CuRu2O4 sample notes — ML-estimated bulk modulus should be 200 GPa.